HfB2O5 (C2/c), B vacancy, in the growth that favours it most; ML-r2SCAN with HSE06 band edges (remark: further charges may be stable); ΔHf (EF = E_VBM + Eg/2) 3.21 eV